Formula, Space group, System, Functional, Surface energy [J m-2]
Li(O2)4, P2/m, (001) surface, ML-r²SCAN+rVV10, 0.22
Mg14V7Si14GePt37, P21, (110) surface, ML-PBEsol, 1.66